Calculated results with some random noise added

compound; case; method; binding energy (positive if they attract) (Ta_Hf(+1) + Y_Hf(-1) → Ta_Hf–Y_Hf(0)) [eV]
m-HfO2; Ta on Hf's site next to Y on Hf's site; approximate HSE06; -0.06